Calculated results with some random noise added

formula; space group; case; functional; remark; result
cubic diamond (C); -; Al on C's site next to interstitial C; approximate HSE06; Al_C–C_i(+2) has rearranged away from the named sites; +2/0 level relative to the VBM 0.84 eV
α-Al2O3; -; F_O-La_Al complex; approximate HSE06; some electrons of F_O–La_Al(-2) may be the host's own; binding energy (positive if they attract) (Fermi level at the conduction band's bottom) 2.09 eV
m-ZrO2; -; Mg substituting for Zr immediately neighbouring one Mg atom in place of a host Zr atom; approximate HSE06; the host may rearrange around Mg_Zr–Mg_Zr(0); binding energy (positive if they attract) (Mg_Zr(0) + Mg_Zr(0) → Mg_Zr–Mg_Zr(0)) 1.31 eV
molybdenite (MoS2); P63/mmc; W occupying one Mo site immediately neighbouring a vacancy on the Mo sublattice; approximate HSE06; W_Mo–v_Mo(-3) may not be converged; position of the -2/-3 level above the VBM 1.51 eV
HfZrO4; Pc; Y_Zr substitution beside Al replacing a Zr atom, an ordered alloy; approximate HSE06; -; binding energy (positive if they attract) (Fermi level at the conduction band's bottom) 0.08 eV
alpha-GaN; -; nearest-neighbor pair of a F interstitial and a Li atom occupying a Ga site; approximate HSE06; "Li_Ga–F_i can rearrange into a lower defect; F_i can rearrange into a lower defect"; complex binding energy, Li_Ga(-1) + F_i(0) → Li_Ga–F_i(-1) 2.13 eV
ZnO; P63mc; scandium hopping via vacancies, wurtzite, on Zn's site, paired with a vacancy of Zn, charge -1; approximate HSE06; -; migration barrier (within the (0 0 1) plane) 1.15 eV
Ge; Fd-3m; interstitial Zn diffusion, diamond-cubic, charge +2; approximate r2SCAN; -; migration enthalpy (in all three dimensions) 0.42 eV
rock-salt MgO; -; Cr interstitial in charge state +1, unpaired electrons: 5; approximate HSE06; -; migration barrier (in all three dimensions) 0.2 eV
4H-SiC; P63mc; Si_C substitutional defect with Si substituting for C as its nearest neighbour; approximate HSE06; -; binding energy when E_F lies at the conduction band's bottom -0.32 eV
Ga2O3; -; S on interstitial sites in the 0 charge state, β-phase; approximate HSE06; -; kinetic barrier to long-range diffusion (along [0 1 0]) 0.03 eV
Si-I; -; interstitial C atom and interstitial F on neighbouring sites; approximate HSE06; -; binding energy evaluated at the valence band's top 1 eV
fluorite CaF2; -; La on Ca's site next to interstitial F; approximate HSE06; the host may rearrange around La_Ca–F_i(-1); energy lowering upon pairing, La_Ca(0) + F_i(-1) → La_Ca–F_i(-1) 0.37 eV
wurtzite BeO; -; Li_Be-V_Be complex; approximate HSE06; Li_Be–v_Be can rearrange into a lower defect; transition level below conduction band (0/-1) 8.11 eV
litharge-type SnO; -; Na on Sn's site next to Na on Sn's site; approximate HSE06; -; binding energy, neutral complex from neutral partners -0.79 eV
monoclinic HfO2; -; Mg on Hf's site next to Si on Hf's site; approximate HSE06; -; complex binding energy for total charge -2 0.63 eV
quartz-type GeO2; -; H_i defect and the P-on-Ge substitution on neighbouring sites; approximate HSE06; -; binding energy (positive if they attract) (P_Ge(+1) + H_i(+1) → P_Ge–H_i(+2)) -0.46 eV
InGaZnO4; P2/m; H at an interstitial site adjacent to Si occupying one Ga site, an ordered alloy; approximate HSE06; -; binding energy for E_F pinned at the conduction band's bottom -0.27 eV
wurtzite AlN; -; Li_Al-Sc_Al complex; approximate HSE06; -; binding energy (attraction positive) for Li_Al(-2) + Sc_Al(0) → Li_Al–Sc_Al(-2) 0.62 eV
A-La2O3; -; complex of Al on the La site and F on the O site; approximate HSE06; -; pair binding energy (Al_La(0) + F_O(+1) → Al_La–F_O(+1)) 0.47 eV
ZnSe; F-43m; tantalum migration by the interstitial mechanism, zinc-blende, charge +2, unpaired electrons: 3; approximate r2SCAN; If the spin changes on the way, to 1 unpaired electrons, the barrier in r2SCAN could be as low as 1.30 eV; migration barrier (in all three dimensions) 1.65 eV
WSe2; P63/mmc; He migration by the interstitial mechanism, bulk 2H, charge 0; approximate r2SCAN; -; migration barrier (within the (0 0 1) plane) 1.07 eV
α-quartz SiO2; -; mobile interstitial K carrying total charge +1; approximate r2SCAN; -; migration enthalpy (along [0 0 1]) 0.56 eV
zircon-type ZrSiO4; -; Y in place of one Zr atom; approximate HSE06; -; transition level for 0/-1 relative to the VBM 0.03 eV